Surrogate-model predictions

According to estimated r2SCAN+rVV10, Y(0001) on V-ended SrVO3(001) (cubic perovskite structure) (remark: this method has passed no lab check, and failed one on pairs that react) has an ideal work of separation of 3.37 J m-2.

According to estimated r2SCAN+rVV10, BaB2Se6(001) (Cmce) with a NbIr(110) (P4/mmm) overlayer (remark: this method failed a lab check: work of separation) has an ideal work of separation of 2.23 J m-2.

At the estimated r2SCAN+rVV10 level, a Sc(0001) coating on Y2Si2O7(111) (thortveitite type) (remark: this method failed a lab check: a work of adhesion's change between two substrates) shows an ideal work of separation of 1.7 J m-2.

At the estimated r2SCAN+rVV10 level, Sr2PdO3(001) (Immm) with a TaAs(103) (I41md) overlayer (remark: this method failed a lab check: work of separation) shows an ideal work of separation of 0.61 J m-2.

According to estimated r2SCAN+rVV10, CuMnAs(100) (P4/nmm) with a Ti(10-10) (P63/mmc) overlayer has an ideal work of separation of 3.51 J m-2.

At the estimated r2SCAN+rVV10 level, MnTe(10-10) (P63/mmc) with a KSnAs(10-10) (P63mc) overlayer shows an ideal work of separation of 0.66 J m-2.

According to estimated r2SCAN+rVV10, V(100) (Im-3m) with a Nb3S4(10-10) (P63/m) overlayer has an ideal work of separation of 2.79 J m-2.

According to estimated r2SCAN+rVV10, NdS2(100) (P21/c) with a PbTiO3(100) (P4mm) overlayer has an ideal work of separation of 1.6 J m-2.

According to estimated r2SCAN+rVV10, TaAs(103) (I41md) with a TiSi2(010) (Fddd) overlayer has an ideal work of separation of 2.08 J m-2.

According to estimated r2SCAN+rVV10, La2SiO5(010) (P21/c) with an ErAuSn(110) (F-43m) overlayer has an ideal work of separation of 1.45 J m-2.

According to estimated r2SCAN+rVV10, Ama2 Sr2GeSe4(100) on P21/m HfSe3(001) has an ideal work of separation of 0.3 J m-2.

According to estimated r2SCAN+rVV10, BaSrTi2O6(110) (I4mm) [perovskite (100)] with a Tb(10-10) (P63/mmc) overlayer (remark: this method failed a lab check: work of separation) has an ideal work of separation of 2.64 J m-2.

According to estimated r2SCAN+rVV10, Pm-3m HfIr3(100) on R-3m Ca2PI(10-14) (remark: this method failed a lab check: work of separation) has an ideal work of separation of 2.19 J m-2.

According to estimated r2SCAN+rVV10, Co2MnSn(111) (Fm-3m) with a Hf(0001) (P63/mmc) overlayer has an ideal work of separation of 4.81 J m-2.

According to estimated r2SCAN+rVV10, R-3m LiPb(11-20) on Ia-3 Lu2O3(110) (remark: this method failed a lab check: work of separation) has an ideal work of separation of 1.36 J m-2.

At the estimated r2SCAN+rVV10 level, TaIr3(110) (Pm-3m) with a NbIr3(111) (Pm-3m) overlayer shows an ideal work of separation of 5.08 J m-2.

According to estimated r2SCAN+rVV10, Ca2SnO4(101) (Pbam) with a FeNi(101) (P4/mmm) overlayer (remark: this method failed a lab check: work of separation) has an ideal work of separation of 1.41 J m-2.

According to estimated r2SCAN+rVV10, a Sr(001) coating on PbWO4(001) (scheelite type) (remark: this method failed a lab check: a work of adhesion's change between two substrates) has an ideal work of separation of 1.09 J m-2.

According to estimated r2SCAN+rVV10, ScGe(001) (Cmcm) with a CoSn(10-10) (P6/mmm) overlayer has an ideal work of separation of 2.57 J m-2.

According to estimated r2SCAN+rVV10, Ta(111) (Im-3m) with a Ni3Si(111) (Pm-3m) overlayer has an ideal work of separation of 4.97 J m-2.

At the estimated r2SCAN+rVV10 level, P63/mmc Zr(10-11) on R-3m SrZrN2(10-14) (remark: this method failed a lab check: work of separation) shows an ideal work of separation of 2 J m-2.

According to estimated r2SCAN+rVV10, Pm-3m LaPb3(110) on Pmmn TaNi3(001) has an ideal work of separation of 2.54 J m-2.

At the estimated r2SCAN+rVV10 level, Hf5Si3(0001) (P63/mcm) with a TiRu(111) (Pm-3m) overlayer shows an ideal work of separation of 5.41 J m-2.

According to estimated r2SCAN+rVV10, SrMoO4(112) (I41/a) with a DyH2(110) (Fm-3m) overlayer (remark: this method failed a lab check: work of separation) has an ideal work of separation of 1.25 J m-2.